Output of a DFT surrogate for known or invented materials (not first-principles results)

ML-r2SCAN meta-GGA run on Sc3RuRh2 (Pmmm) finished: spin polarization at the Fermi level = 10 %
ML-r²SCAN+rVV10 run on (110)-oriented Tl2CdGeTe4 surface (I-42m) finished: predicted E_g,surf = 0.44 eV
ML-r2SCAN meta-GGA run on Ac2La6Mg23Co12P8 (P21/m) finished: DOS(E_F) = 0.328 per eV per atom
ML-r2SCAN meta-GGA run on NiPtCuSi (F-43m) finished: ħω_p (intraband, unscreened) = 7.07 eV